Estimated by a model fitted to DFT

monoclinic ZrO2 (P21/c), F on O's site next to W on Zr's site | ML-predicted DFT-HSE06 (remark: shallow levels aren't counted) | (0/-) thermodynamic transition level above the valence band edge: 5.05 eV
ferroelectric orthorhombic HfO$_{2}$, C-Ta pair ($\mathrm{C_{Hf}}$–$\mathrm{Ta_{Hf}}$) | ML-estimated DFT-HSE06 | binding energy E$_{b}$ ($\mathrm{C_{Hf}}^{•••}$ + $\mathrm{Ta_{Hf}}^{•}$ -> ($\mathrm{C_{Hf}}$-$\mathrm{Ta_{Hf}}$)$^{••••}$, positive means attraction): 0.18 eV
ordered Hf$_{0.5}$Zr$_{0.5}$O$_{2}$ (No. 7), Ga-La pair ($\mathrm{Ga_{Hf}}$–$\mathrm{La_{Hf}}$), atomically ordered alloy | surrogate DFT-HSE06 | binding energy E$_{b}$ (neutral defects, positive means attraction): 1.11 eV
GaN, Ge-C pair ($\mathrm{Ge_{Ga}}$–$\mathrm{C_{i}}$) | ML-DFT-HSE06 | binding energy E$_{b}$ ($\mathrm{Ge_{Ga}}^{•}$ + $\mathrm{C_{i}}$′ -> ($\mathrm{Ge_{Ga}}$-$\mathrm{C_{i}}$)$^{×}$, positive means attraction): 0.79 eV
4H-SiC, B-Mg pair ($\mathrm{B_{C}}$–$\mathrm{Mg_{Si}}$) | estimated DFT-HSE06 (remark: shallow levels aren't counted) | (2-/3-) thermodynamic transition level above the valence band edge: 2.98 eV
low quartz (SiO$_{2}$), As-Ge pair ($\mathrm{As_{O}}$–$\mathrm{Ge_{Si}}$) | ML-predicted DFT-HSE06 | binding energy E$_{b}$ (neutral defects, positive means attraction): 0.73 eV
hexagonal BN, Sc-Cl pair ($\mathrm{Sc_{B}}$–$\mathrm{Cl_{i}}$) | ML-estimated DFT-HSE06 (remark: shallow levels aren't counted) | (+/-) thermodynamic transition level above the valence band edge: 3.25 eV
HfSiO4 (I41/amd), C migration by the interstitial mechanism, zircon-type, charge 0 | surrogate DFT-r2SCAN | migration barrier: 1.86 eV
wurtzite AlN (P63mc), S on N's site next to Y on Al's site | surrogate DFT-HSE06 | binding energy E$_{b}$ ($\mathrm{S_{N}}^{×}$ + $\mathrm{Y_{Al}}^{×}$ + e⁻ -> ($\mathrm{S_{N}}$-$\mathrm{Y_{Al}}$)′, positive means attraction): 0.17 eV
bixbyite In$_{2}$O$_{3}$, Sc-Si pair ($\mathrm{Sc_{In}}$–$\mathrm{Si_{O}}$) | surrogate DFT-HSE06 (remark: shallow levels aren't counted) | (0/-) thermodynamic transition level above the valence band edge: 2.57 eV
Si, diffusion of interstitial Ru, +1 charge state | estimated DFT-HSE06 | migration barrier: 1.03 eV
ZnO, diffusion of interstitial Fe, +2 charge state | ML-estimated DFT-r2SCAN | migration barrier: 0.72 eV
β-Si$_{3}$N$_{4}$, As-C pair ($\mathrm{As_{N}}$–$\mathrm{C_{N}}$) | ML-estimated DFT-HSE06 (remark: shallow levels aren't counted) | (0/-) thermodynamic transition level above the valence band edge: 2.48 eV